Al$_2$O$_3$–B$_2$O$_3$–SiO$_2$–P$_2$O$_5$ glass (57.1 mol% Al$_2$O$_3$, 10.7 mol% B$_2$O$_3$, 21.4 mol% SiO$_2$, 10.7 mol% P$_2$O$_5$) was studied in ML-r2SCAN with HSE06's shift (remark: a learned potential made the glass; this method failed a lab check), where its predicted Tauc gap equals 6.39 eV.
The (011) surface of Sr2GeTe2S2 in P21/m was studied in ML-r2SCAN+rVV10, where its surface energy equals 0.41 J/m².
RbHfAgGe3Cl18 in P1 was studied in ML-r2SCAN+rVV10, where its hole mass equals 15.6 m_e.
Mo at the vanadium position (Mo$_{V}$) in K$_3$VO$_3$S in P2$_1$/m was studied in ML-HSE (remark: further charges may be stable), where its transition level above valence band (+1/0) equals 3.01 eV.
Li at the Sr position (Li$_{Sr}$) in strontium phosphate in R$\bar{3}$m was studied in ML-HSE (remark: further charges may be stable), where its transition level above valence band (0/-1) equals 0.52 eV.
β-In0.25Ga1.75O3/β-Al0.75Ga1.25O3 on β-Al1.25Ga0.75O3(010) was studied in an ML model of a dielectric-dependent hybrid + spin-orbit coupling (remark: this method failed a lab check), where its electron barrier from the first layer into the second equals 1.15 eV.
Ni$_3$Ca in contact with amorphous HfO$_2$ was studied in ML-r²SCAN (remark: a learned potential made the glass; this method failed a lab check), where its effective work function equals 3.48 eV.
Within ML-r2SCAN+rVV10, La$_2$O$_3$–CaO–B$_2$O$_3$ glass (60.7 mol% La$_2$O$_3$, 29.1 mol% CaO, 10.3 mol% B$_2$O$_3$) (remark: a learned potential made the glass) is found to have a density of 5.54 g/cm³.
Bi(TeO$_3$)F in P2$_1$/m was studied in ML-HSE, where its predicted band gap equals 4.32 eV.
Within an ML model of a dielectric-dependent hybrid + spin-orbit coupling, β-Al1.25Ga0.75O3/β-Al0.5In0.25Ga1.25O3 on β-Al1.5In0.25Ga0.25O3(001) (remark: this method failed a lab check) is found to have a hole barrier from the first layer into the second of -0.31 eV.
A (100) slab of Sr$_3$Zr$_4$C$_2$N$_3$ in P4$_3$32 was studied in ML-r²SCAN, where its work function equals 2.51 eV.
Within ML-HSE, MgSn$_2$O$_3$ in Pnma is found to have an electronic permittivity of 6.23.